Machine-learning estimates, not calculations

Q: What does ML-estimated HSE06 give for an interstitial K atom adjacent to a single Be atom replacing Al in rhombohedral LaAlO3 (space group R-3c) (remark: shallow levels aren't counted)?
A: The +1/0 charge-state transition energy above the VBM is 0.64 eV.

Q: What does ML-predicted HSE06 give for an extra Fe atom between lattice sites immediately neighbouring Ta at a site normally held by Sc in bixbyite Sc2O3 (remark: shallow levels aren't counted)?
A: The transition level above valence band (-1/-2) is 5.41 eV.

Task: estimate the ML-HSE06 result for a nearest-neighbor pair of F in place of one Te atom and Al on the Zn site in zinc-blende ZnTe.
Answer: pair binding energy for a Fermi level at the conduction band's bottom 0.83 eV

Task: estimate the ML-predicted HSE06 result for Li substituting for Hf adjacent to the Al-on-Zr substitution in HfZrO4 (space group Pc) (an ordered alloy).
Answer: E_B (neutral) 1.31 eV

Task: estimate the ML-estimated HSE06 result for a complex of interstitial Cl and interstitial vanadium in cubic In2O3.
Answer: binding energy (positive if they attract) (Cl_i(+1) + vanadium_i(+3) → Cl_i–vanadium_i(+4)) -0.73 eV

Task: estimate the ML-predicted r2SCAN result for mobile interstitial C in charge state +4 in InP (zinc-blende).
Answer: migration barrier 1.72 eV

Task: estimate the ML-estimated HSE06 result for Se on O's site next to Zr on Al's site in alpha-Al2O3.
Answer: binding energy (positive if they attract) (Se_O(+1) + Zr_Al(+1) → Se_O–Zr_Al(+2)) -0.21 eV

Q: What does surrogate HSE06 give for the Na_Zn-W_Zn pair in zinc-blende ZnS?
A: The binding energy evaluated at mid-gap is 0.81 eV.

Task: estimate the estimated HSE06 result for Y on the Sn sublattice immediately neighbouring a single N atom replacing O in α-SnO (space group P4/nmm).
Answer: binding energy with pair and constituents neutral 0.94 eV

Task: estimate the ML-estimated HSE06 result for the 1NN complex of one Sn atom in place of a host Hf atom with substitutional Na on the Hf site in monoclinic HfO2 (space group P21/c) (remark: shallow levels aren't counted).
Answer: ε(+1/0) referenced to the valence band edge 0.59 eV

Q: What does ML-predicted HSE06 give for the nearest-neighbour configuration of interstitial C and Sc on the Ge sublattice in quartz-type GeO2?
A: The complex binding energy for total charge 0 is 1.49 eV.

Q: What does ML-predicted HSE06 give for the 1NN complex of Ba on the Zn sublattice with Ge occupying one Zn site in wurtzite ZnO (space group P63mc)?
A: The defect-pair binding energy for Ba_Zn(0) + Ge_Zn(+1) → Ba_Zn–Ge_Zn(+1) is 0.13 eV.